{"formula": "Ti3TaN4", "sg": "Pm-3m", "case": "(100) face", "xc": "an ML model of the study of adsorption in HSE06 (starting from r2SCAN's structures)", "adsorption energy of H by HSE06 [eV]": -0.45}
{"formula": "KBiPb8S16", "sg": "Pmma", "case": "neutral Bi vacancy defect (v_Bi), Bi-rich conditions", "xc": "ML-r2SCAN+rVV10", "formation energy [eV]": 2.51}
{"formula": "amorphous Ni–Co–B (36 at.% Ni, 24 at.% Co and 40 at.% B)", "xc": "ML-r²SCAN", "remark": "a learned potential made the glass; the modulus is about 15% above a fully relaxed glass's", "Young's modulus [GPa]": 187}
{"formula": "single-layer HfSe2/Ta2Se interface", "xc": "ML-r2SCAN+rVV10", "unrelaxed work of separation [J/m²]": 0.38}
{"formula": "BiSb3Se6", "sg": "Pmc2_1", "xc": "ML-r2SCAN+rVV10", "shear modulus [GPa]": 13.7}
{"formula": "chalcopyrite copper aluminum ditelluride", "case": "(102) face, from the bulk band edges", "xc": "ML-HSE", "ionization energy [eV]": 5.38}
{"formula": "Ta6MnAu", "sg": "Amm2", "case": "(133) surface", "xc": "ML-r²SCAN", "work function [eV]": 4.54}
{"formula": "FeNiRh2Ir", "sg": "P2_1/m", "xc": "ML-HSE", "estimated band gap [eV]": 0.00}